However they are worded, all statements below give machine-learned estimates of the named method's results, not calculations or measurements. Some random noise has been added.

As for Na on Hf's site next to Sc on Hf's site in HfO2 (Pca21), the binding energy (positive if they attract) (between neutral defects) with ML-estimated HSE06 hybrid DFT comes out at 0.1 eV.
At the ML-estimated HSE06 hybrid DFT level, the binding energy (positive if they attract) (between neutral defects) for the complex formed by a P dopant on a C site and a Ba dopant on a Si site in zinc-blende CSi is 0.82 eV.
Note that the ML-estimated HSE06 hybrid DFT binding energy of the complex (neutral pair from neutral constituents, isolated defects minus complex) for Mg on Si's site next to interstitial W in ZrSiO4 (I41/amd) is about 7.4 eV.
Within the ML-estimated HSE06 hybrid DFT approximation, the E_b (positive means attraction) for neutral defects for H on O's site next to interstitial Au in monoclinic ZrO2 (P21/c) takes the value 1.72 eV.
When the Li-Cr pair (Li_i–Cr_Sn) in α-tin monoxide is treated with ML-estimated HSE06 hybrid DFT, the complex binding energy for neutral pair from neutral constituents (positive if bound) is about 1.1 eV.
Applied to a lithium interstitial next to a nickel interstitial (Li_i–Ni_i) in rutile SnO2 (No. 136), ML-estimated HSE06 hybrid DFT gives the binding energy Eb (energy cost of separating the pair) for neutral pair from neutral constituents as 0.1 eV.
In the ML-estimated HSE06 hybrid DFT description of hafnium at a site normally held by W adjacent to substitutional carbon on the S site in monolayer WS<sub>2</sub>, the complex binding energy (sum of the two neutral formation energies minus that of the neutral pair) is about 0.81 eV.
ML-estimated HSE06 hybrid DFT | a pair made of a substitutional gold impurity at the molybdenum site and the vanadium interstitial in molybdenite (moly disulfide) (No. 194) | pairing energy (neutral defects, positive means attraction) | 2.40 eV
